Surrogate-model predictions (not simulated directly).

Crystal	Symmetry	Functional	ΔHf [eV per atom]
IrAu4Ba	F-43m, no. 216	ML-r2SCAN	-0.2